Estimates for ideal, clean interfaces

Crystal; Functional; Remark; Work of separation [J/m²]
β-silicon nitride-structured Si3N4(10−10) with a Ca(111) overlayer; surrogate r2SCAN+rVV10; this method failed its lab check; 1.9
Mo(100) [Im-3m]/BeO(11-20) [P63mc] interface; surrogate r2SCAN+rVV10; this method failed a lab check: work of separation; 2
IrF3(10-14) [R-3c]/CdAs2O6(10-10) [P-31m] interface; surrogate r2SCAN+rVV10; -; 2.1
PtIn2(111) [Fm-3m]/AuZn(110) [Pm-3m] interface; surrogate r2SCAN+rVV10; -; 1.7
LiYF4(112) with a Pd(111) overlayer; surrogate r2SCAN+rVV10; this method failed a lab check: a work of adhesion's change between two substrates; 0.6
P4/nmm TmOI(001) on P63/mmc WS2(0001); surrogate r2SCAN+rVV10; -; 0.3
CaMoO4(001) with a NiAl(110) overlayer; surrogate r2SCAN+rVV10; this method failed a lab check: a work of adhesion's change between two substrates; 0.8
Cu2ZnGeS4(110) [I-42m]/CdS(110) [F-43m] interface; surrogate r2SCAN+rVV10; -; 0.7
LuMg(100) [Pm-3m]/MgWO4(110) [P2/c] interface; surrogate r2SCAN+rVV10; this method failed a lab check: work of separation; 2.7
Co2FeSi(110) [Fm-3m]/SmSF(001) [P4/nmm] interface; surrogate r2SCAN+rVV10; this method failed a lab check: work of separation; 1.6
TaRu(110) [P4/mmm]/LaRh2(100) [Fd-3m] interface; surrogate r2SCAN+rVV10; -; 4.3
Nb3B2(110) [P4/mbm]/SiO2(101) [P41212] interface; surrogate r2SCAN+rVV10; this method failed a lab check: work of separation; 2.9